Surrogate-model predictions

Formula, Method, Remark, Work of interfacial separation [J/m2]
MgGeP₂ (100) with an Au (100) overlayer, estimated r2SCAN+rVV10, this method failed a lab check: work of separation, 1.75
Ag₂SO₄ (011) with a VB₂ (101̄1) overlayer, estimated r2SCAN+rVV10, this method failed a lab check: work of separation, 1.22
SrGeTeO₆ (112̄0) with a TiSi₂ (001) [Cmcm] overlayer, estimated r2SCAN+rVV10, this method failed a lab check: work of separation, 2.27
I41/amd Mo2N(001) on Pnma PdGe(101), estimated r2SCAN+rVV10, -, 2.78